Estimates, from a fitted model

# ML-estimated bulk modulus [gigapascals]
Na₂B₁.₉₅Sn₀.₀₅Se₇ 19
FeSc2Se4 66
Ge2 Zr3 130
C1 La2 N6 Si4 160
Mg₀.₈Sr₀.₂O 130
LaMn0.81Ga0.19O3 150
ordered KI₀.₅Cl₀.₅ 15
BaCe₀.₈₈Y₀.₁₂O₂.₉₂₅ 110
Cr3 Sn1 (Fm-3m) 120
As2 O6 Sr3 (Pbam) 59
Ho6Ti3In4O21 170
Mo2Al2In 140
BaB2 65
Hg6 S1 Se5 56
Mg1 O4 Sm2 140
Cu1 P3 Sr1 74
In2 Ni1 Se4 36
Cu1 La1 47
Ti2N3 260
Ir2 Si3 210
Ba₀.₉₂Ni₄Sb₇.₄₂Sn₄.₅₈ 80
V2MnH4Al4N2O6 110
Ce1 O3 Pd1 Rb1 80
TeGa₁.₅Cr₀.₅ 41